According to ML-r2SCAN, CsNdS₂ (cesium neodymium sulfide) (P6₃/mmc) has a Fröhlich electron-phonon coupling parameter for holes of 3.04.